Estimated by a model fitted to DFT

surrogate r2SCAN+rVV10 gives Im-3m Nb(100) on Pm-3m MgAg(111) an ideal work of separation of 2.89 J m⁻².

surrogate r2SCAN+rVV10 predicts that the FeB-type ZrGe(010)/rhombohedral KDyS2(0001) interface (remark: this method failed a lab check: work of separation) has an ideal work of separation of 0.67 J m⁻².

surrogate r2SCAN+rVV10 predicts that the cubic Mo3Si(100)/tetragonal HfO2(001) interface (remark: this method failed a lab check: work of separation) has an ideal work of separation of 1.81 J m⁻².

surrogate r2SCAN+rVV10 gives the orthorhombic HfTe5(010)/rhombohedral YOF(01-12) interface (remark: this method failed a lab check: work of separation) an ideal work of separation of 0.27 J m⁻².

surrogate r2SCAN+rVV10 gives the trigonal ThCu2P2(10-11)/monoclinic As2Te3(001) interface an ideal work of separation of 0.82 J m⁻².

surrogate r2SCAN+rVV10 gives the tetragonal ZnSiAs2(101)/tetragonal CuInS2(101) interface an ideal work of separation of 0.91 J m⁻².

surrogate r2SCAN+rVV10 predicts that the Heusler Co2FeSi(100)/kesterite Cu2ZnSnS4(100) interface (remark: this method failed a lab check: work of separation) has an ideal work of separation of 2.45 J m⁻².

surrogate r2SCAN+rVV10 predicts that the cubic TiNiSn(110)/orthorhombic LaInO3(100) interface has an ideal work of separation of 2.55 J m⁻².

surrogate r2SCAN+rVV10 gives the rock-salt HoAs(100)/tetragonal ZrAl3(001) interface an ideal work of separation of 1.86 J m⁻².

surrogate r2SCAN+rVV10 gives the fcc Ag(110)/cubic HfPdSn(100) interface (remark: this method failed a lab check: work of separation) an ideal work of separation of 2.08 J m⁻².

surrogate r2SCAN+rVV10 gives the cubic LuS(100)/orthorhombic Cu3Sn(001) interface an ideal work of separation of 1.51 J m⁻².

surrogate r2SCAN+rVV10 gives Zn(0001) on a PdSi(011) substrate (remark: this method has passed no lab check, and failed one on pairs that react) an ideal work of separation of 1.71 J m⁻².